This document contains no calculations or measurements, only machine-learned estimates of what each named method would give. Some random noise has been added.

The ML-predicted r2SCAN dopant segregation energy (positive if the dopant prefers the semiconductor interior to every interface site) for the Sc_i defect at the buried interface of amorphous Ti0.6Zn0.4O1.6-covered SiGe(001) (remark: an idealized interface; a learned potential made the glass) is about -5.13 eV.
Method: ML-predicted r2SCAN; property: segregation energy per dopant atom; structure: La on Si(110) with one Pd atom in an interstitial position at the interface (remark: an idealized interface); value: about -2.41 eV.
Q: What is the ML-predicted HSE06 binding energy for the first-neighbour pair formed by Ru occupying one C site and La on the C sublattice in diamond (remark: all defects neutral)? A: 0.03 eV.
Here the binding energy (drop in energy from two distant neutral defects to one neutral pair) for the 1NN complex of Cd at a site normally held by Ca with the N-on-F substitution in fluorite CaF2 is given by ML-predicted HSE06 as about 0.1 eV.
For Nb substituting for Ge in the first coordination shell of a single B atom replacing Ge in germanium, the ML-predicted HSE06 pair stabilization energy (energy saved by combining two neutral defects into a neutral complex) is 1.4 eV.
The ML-predicted r2SCAN+rVV10 prediction for the relaxed interfacial work of separation of Mg(0001)/anti-rutile-type Ti2N(111) with 0.50 ML of C between film and substrate (remark: this method has passed no lab check, and failed one on pairs that react) is 2.17 J/m².
In the ML-predicted r2SCAN description of B occupying one Si site sitting between the Pt film and the Si(111) surface (remark: an idealized interface), the interface segregation energy (lowest-energy interface site minus semiconductor bulk site) is -0.2 eV.
For Co(0001) deposited over N impurities at 1.3e15 cm⁻² on TiO2-ended SrTiO3(001) (cubic perovskite structure) (remark: this method failed a lab check: a work of adhesion's change between two substrates), the ML-predicted r2SCAN+rVV10 interfacial work of separation is 0.4 J/m2.
Property: segregation energy (final minus initial energy as the dopant leaves the semiconductor interior for the best interface site); system: P at a site normally held by Si at the plane of contact between Al and SiGe(110) (remark: an idealized interface); ML-predicted r2SCAN value: -0.8 eV.
This section concerns an interface between amorphous Ho2Si2O7 and Si(001) containing the Se_Si substitutional defect (remark: an idealized interface; a learned potential made the glass), whose interface segregation energy (referenced to the dopant inside the semiconductor, negative if the best interface site attracts it) in ML-predicted r2SCAN is -1.6 eV.
The table lists the ML-predicted HSE06 association energy (energy released on pairing, with all species neutral) for bixbyite In2O3 with the Mg-on-In substitution sitting right next to Sr on the In sublattice as 0.2 eV.
Using ML-predicted r2SCAN, we find that the relaxed adhesion energy (work per area to split the interface, minimized over which surface keeps the impurity) for Tl(0001) in contact with OsB2(110) (ruthenium diboride structure) across an interface containing F at 9.7 atoms per nm² (remark: not checked against measurements) is about 0.50 J/m².
Within ML-predicted r2SCAN, the work of separation (relaxed, with the impurity staying on whichever surface gives the lower energy) for the Co(0001)/Ga2O3(100) (β-gallia structure) junction incorporating a sheet density of 7.6e14 N atoms per cm² (remark: not checked against measurements) comes to about 0.2 J/m2.
With the ML-predicted r2SCAN functional, the work of separation (relaxed, with the impurity staying on whichever surface gives the lower energy) for the Au(001)/anti-CdI2-type Nb2C(01-12) junction incorporating Mg at an areal density of 3.5 nm^-2 (remark: not checked against measurements) works out to about 2.7 J/m².
If you need the relaxed work of separation (cost per unit area of detaching the film, with the impurity on the more favourable face) for Sn(100) on B-ended HfB2(0001) (aluminium diboride structure) with 2.9e14 atoms/cm² of F trapped beneath the film (remark: this method has passed no lab check, and failed one on pairs that react), ML-predicted r2SCAN+rVV10 gives 2.13 J/m².
For a complex of one vacancy and four Se on adjoining lattice sites in Si (Fd-3m) after capturing one Li atom in an interstitial position (remark: all defects neutral), the ML-predicted HSE06 stepwise interstitial binding energy is 1.2 eV.
For the Pd_i defect and Al substituting for Si side by side in Si, ML-predicted HSE06 gives the binding energy (drop in energy from two distant neutral defects to one neutral pair) as 1.1 eV.
For the relaxed separation work for the W(110)/Sc2O3(110) (bixbyite structure) stack with N at an areal density of 4.4 nm^-2 between the layers (remark: not checked against measurements), the ML-predicted r2SCAN value is 1.1 J/m2.
